Machine-learning estimates (not simulated directly)

B3 AlSb (110)/trigonal SiO₂ (101̄0) junction; ML-r2SCAN+rVV10 with HSE06 band edges; VBO (AlSb relative to SiO₂) 4.02 eV
ZnSbP in P41, Se on Sb's site; an ML model of the study of a defect (r2SCAN, against HSE06's band edges) (remark: further charges may be stable); defect formation energy E_f (EF at midgap, most favorable chemical potentials) 1.25 eV
tetragonal ZnGeAs₂ in I4̄2d, Ge self-interstitial, under the most favorable growth conditions for the defect; ML-r2SCAN with HSE06 band edges (remark: further charges may be stable); E_form (EF at midgap) 3.47 eV
hexagonal AlN (101̄0)/cubic MgAl₂O₄ (100) junction; ML-r2SCAN+rVV10 with HSE06 band edges; VBO (AlN relative to MgAl₂O₄) 1.77 eV
orthorhombic ZrNiRhPt in Pmmm; ML-r2SCAN meta-GGA; free-carrier plasma frequency 4.13 eV
Y2CdGe2 in Cmmm, (061) surface; an ML model of the study of adsorption in HSE06 (starting from r2SCAN's structures); E_ads of CO (HSE06) -0.92 eV
amorphous Ti56Ge37Ta7 oxide; ML-r2SCAN meta-GGA (remark: a learned potential made the glass); static relative permittivity εr 15.7
Ga(010) on C-ended WC(0001) (tungsten carbide structure); ML-r2SCAN+rVV10 (remark: this method failed a lab check); work of interfacial separation per unit area 3.90 J/m²
orthorhombic AlZn₆Si₆Sn in Pmma; ML-r2SCAN meta-GGA; shear modulus of elasticity 46.7 GPa
monoclinic Zr₂HfTiO₆ in C2/m; ML-r2SCAN+U; conduction-band effective mass 1.64 m_e
AgMg (110) on top of AlF₃ (011̄2); ML-r2SCAN+rVV10 (remark: this method failed a lab check); work of interfacial separation per unit area 0.69 J/m²
hexagonal SrLa₂Au₆(303̄2) in P6/mmm; ML-r2SCAN meta-GGA; surface energy γ 0.78 J/m²